A fitted model's guesses (not first-principles results):

Cs3OsO4(OH)2 (space group P21/m, #11) was studied in ML-DFT-r2SCAN (remark: without LO-TO splitting), where its maximum zone-center phonon frequency (no LO-TO splitting) equals 3370 cm-1. Within ML-HSE06 + SOC, the interface of ZnTe0.6875S0.3125 with Ga0.0625In0.9375P, pseudomorphic on InP(001) (remark: this method failed a lab check) is found to have a CBO (second layer relative to the first layer) of -0.64 eV. Within ML-r2SCAN, from the Fermi surface, TaCuAl (space group Imma) is found to have a mean free-carrier plasma frequency ω_pl of 3.40 eV. Mn6CoRh (space group P4/mmm, #123) was studied in ML-DFT-r2SCAN, where its plasma frequency equals 3.40 eV. the Pd(111)/Dy2O3(110) interface was studied in ML-r2SCAN+rVV10 with HSE06 band edges (remark: this method failed a lab check; 4f levels left out), where its n-type Schottky barrier height equals 2.79 eV. Within ML-DFT-r2SCAN, Mg7Nb4Al4O23 (space group Amm2, #38) is found to have an ε_∞ of 3.75. Within ML-r2SCAN+rVV10 with HSE06 band edges, I41/amd YPO4(100) on Fm-3m CaO(100) is found to have a VBO (film relative to the substrate) of -2.00 eV. the interface of Al0.625In0.375As with AlSb0.875As0.125, pseudomorphic on InP(001) was studied in ML-HSE06 + SOC (remark: this method failed a lab check), where its VBO (first layer relative to the second layer) equals -0.67 eV. Within ML-DFT-r2SCAN, AuCr deposited on a-HfSiO4 (remark: a learned potential made the glass; this method failed a lab check) is found to have a Φ_m,eff of 4.55 eV. Within ML-DFT-r2SCAN, Zr3W deposited on a-Al2O3, interfacial oxygen 7 nm⁻² (remark: a learned potential made the glass; this method failed a lab check) is found to have a Φ_m,eff of 3.44 eV. Within ML-HSE06 + SOC, the interface of Ga0.8125In0.1875Sb with AlSb0.9375As0.0625, pseudomorphic on GaSb(001) (remark: this method failed a lab check) is found to have a CBO (second layer relative to the first layer) of 0.53 eV. Within ML-r2SCAN with HSE06 band edges, Si vacancy in ThSiS4 (space group I-4) (in the growth that favours it most) (remark: further charges may be stable) is found to have a defect formation enthalpy with the Fermi energy at midgap of 1.72 eV. The (101) surface of SrGa2Te4 (space group Fddd) was studied in an ML model of the study of adsorption in HSE06 (starting from r2SCAN's structures), where its E_ads of CO (HSE06) equals -0.30 eV. Within ML-DFT-r2SCAN, the (010) surface of Ga24TiSi7C8N24 (space group Cm) is found to have an ionization potential (IP) of 5.23 eV. Zr4Ir3Pt (space group Pm) was studied in ML-DFT-r2SCAN, where its E_f equals -1.01 eV atom⁻¹. Pd(001) in contact with Ti2N(110) was studied in ML-r2SCAN+rVV10 (remark: this method failed a lab check), where its interfacial cleavage energy equals 4.47 J m⁻².